Task: estimate the ML-r2SCAN+U result for monoclinic Y2CaO5 (space group #15).
Answer: phonon cutoff frequency 828 cm-1

Q: What does ML-r²SCAN give for rhombohedral Zr4Mg2O (space group #160)?
A: The phonon cutoff frequency is 434 cm-1.

Task: estimate the ML-r²SCAN result for triclinic CaTe2O5 (space group #2).
Answer: phonon cutoff frequency 806 cm-1

Q: What does ML-r2SCAN+rVV10 give for monoclinic zirconium nitride fluoride (ZrNF) (space group #10)?
A: The phonon cutoff frequency is 804 cm-1.

Q: What does ML-r2SCAN+U give for monoclinic Nd4Sc2Mn3P6O24 (space group #14)?
A: The phonon cutoff frequency is 1143 cm-1.

Task: estimate the ML-r²SCAN result for monoclinic Cs4Zr6As3C18N3 (space group #8).
Answer: phonon cutoff frequency 1904 cm-1

Task: estimate the ML-r²SCAN result for Na2Zr(NH2)6 (space group R-3c).
Answer: phonon cutoff frequency 3588 cm-1

Task: estimate the ML-r2SCAN+rVV10 result for MgGa2Sb16Se18S10 (space group P21/c).
Answer: phonon cutoff frequency 340 cm-1